Surrogate-model predictions

We ran ML-HSE06 on Mg at a Si site beside Au replacing a Si atom in 4H-SiC and found that its binding energy in the neutral charge state is 0.53 eV.

We ran ML-predicted HSE06 on the Re-on-Hf substitution paired with a single H interstitial at nearest-neighbour distance in monoclinic HfO2 (P21/c) (remark: shallow levels aren't counted) and found that its 0/-1 charge-state transition energy above the VBM is 4.12 eV.

We ran ML-predicted HSE06 on one N atom in an interstitial position and an extra Cr atom between lattice sites side by side in wurtzite GaN (remark: shallow levels aren't counted) and found that its +2/+1 thermodynamic level (from VBM) is 1.3 eV.

When the Mn_i defect adjacent to the Se_Si substitutional defect in silicon is calculated with surrogate HSE06, the charge-conserving binding energy for Se_Si(+1) + Mn_i(+1) → Se_Si–Mn_i(+2) is 0.42 eV.

We ran ML-predicted HSE06 on As on N's site next to Si on Al's site in wurtzite AlN and found that its defect-pair binding energy for As_N(+2) + Si_Al(+1) → As_N–Si_Al(+3) is -0.85 eV.

We ran surrogate r2SCAN on C on interstitial sites in charge state 0 in Al2O3 (corundum) and found that its migration barrier is 2.36 eV.

When Zn migration by the interstitial mechanism in ZrO2 (P42/nmc) (tetragonal, charge +2) is calculated with ML-estimated HSE06, the migration barrier is 1.76 eV.

When W on interstitial sites, q = +6 in In2O3 (Ia-3) (bixbyite) is calculated with ML-predicted r2SCAN, the migration barrier is 1.78 eV.